Estimated by a model fitted to DFT

formula & theory & remark & result \\
\hline
YN(100)/SiC$_2$N$_4$(100) & ML-predicted r2SCAN+rVV10 & - & ideal work of separation (W$_{sep}$) 1.11 J m-2 \\
Zr$_9$S$_2$(001)/InBi(001) & ML-predicted r2SCAN+rVV10 & - & ideal work of separation (W$_{sep}$) 2.5 J m-2 \\
Sr$_2$Ge(001)/Rb$_2$HgO$_2$(101) & ML-predicted r2SCAN+rVV10 & - & ideal work of separation (W$_{sep}$) 0.84 J m-2 \\
P63mc AlN(0001)A on R3m MoS2(0001) & ML-predicted r2SCAN+rVV10 & - & ideal work of separation (W$_{sep}$) 0.63 J m-2 \\
Sb(0001)/K(100) & ML-predicted r2SCAN+rVV10 & - & ideal work of separation (W$_{sep}$) 0.65 J m-2 \\
PtSb(10$\bar{1}$0)/CsCl(100) & ML-predicted r2SCAN+rVV10 & this method failed a lab check: work of separation & ideal work of separation (W$_{sep}$) 0.22 J m-2 \\
MoN(10$\bar{1}$0)/AlInN$_2$(100) [wurtzite (11-20)] & ML-predicted r2SCAN+rVV10 & this method failed a lab check: work of separation & ideal work of separation (W$_{sep}$) 2.81 J m-2 \\
VC(110)/TiN(001) interface & ML-predicted r2SCAN+rVV10 & this method has passed no lab check, and failed one on pairs that react & separation work 2.68 J m-2 \\
YbIn(110)/LaPb$_3$(100) & ML-predicted r2SCAN+rVV10 & - & ideal work of separation (W$_{sep}$) 1.44 J m-2 \\
P213 PdGa(111) on P63/mmc Ti(0001) & ML-predicted r2SCAN+rVV10 & - & ideal work of separation (W$_{sep}$) 4 J m-2 \\
WSi$_2$(001)/PtSi(100) & ML-predicted r2SCAN+rVV10 & - & ideal work of separation (W$_{sep}$) 3.38 J m-2 \\
Na(100)/B(10$\bar{1}$1) & ML-predicted r2SCAN+rVV10 & this method failed a lab check: work of separation & ideal work of separation (W$_{sep}$) 1.74 J m-2 \\
I4/mcm W5Si3(110) on Pm-3m LaPb3(110) & ML-predicted r2SCAN+rVV10 & - & ideal work of separation (W$_{sep}$) 2.36 J m-2 \\
AlB$_2$(0001)/Ti$_2$N(110) & ML-predicted r2SCAN+rVV10 & - & ideal work of separation (W$_{sep}$) 4.82 J m-2 \\
La(001) on Ti-ended Ti5Si3(0001) (Mn5Si3 structure) & ML-predicted r2SCAN+rVV10 & this method has passed no lab check, and failed one on pairs that react & separation work 2.49 J m-2 \\
MgTiO$_3$(10$\bar{1}$4)/In(101) interface & ML-predicted r2SCAN+rVV10 & this method failed a lab check: a work of adhesion's change between two substrates & separation work 0.47 J m-2 \\
AuSn(0001)/RuSb$_2$(010) & ML-predicted r2SCAN+rVV10 & this method failed a lab check: work of separation & ideal work of separation (W$_{sep}$) 1.43 J m-2 \\
P4/nmm WO3(001) on P-4m2 Si3Ge(110) [diamond structure (100)] & ML-predicted r2SCAN+rVV10 & - & ideal work of separation (W$_{sep}$) 1.87 J m-2 \\
ThSe(100)/K$_2$S(110) & ML-predicted r2SCAN+rVV10 & this method failed a lab check: work of separation & ideal work of separation (W$_{sep}$) 0.47 J m-2 \\
I-4 Ni3P(110) on Fm-3m YPo(100) & ML-predicted r2SCAN+rVV10 & - & ideal work of separation (W$_{sep}$) 1.9 J m-2 \\
CoAl$_2$O$_4$(100)/AgGaS$_2$(101) & ML-predicted r2SCAN+rVV10 & - & ideal work of separation (W$_{sep}$) 1.51 J m-2 \\
Cmcm LaRh(001) on Fm-3m PtIn2(111) & ML-predicted r2SCAN+rVV10 & - & ideal work of separation (W$_{sep}$) 1.82 J m-2 \\
Pnma IrGe(101) on I41/amd ThCl4(001) & ML-predicted r2SCAN+rVV10 & this method failed a lab check: work of separation & ideal work of separation (W$_{sep}$) 0.53 J m-2 \\
P63/mmc Ti2GaC(0001) on Fm-3m PbS(111) & ML-predicted r2SCAN+rVV10 & this method failed a lab check: work of separation & ideal work of separation (W$_{sep}$) 3.64 J m-2 \\